Q: What does ML-r2SCAN with HSE06 band edges give for In<sub>i</sub> in InP (F-43m) (remark: further charges may be stable)?
A: The (+/0) charge transition level above the VBM is 1.40 eV.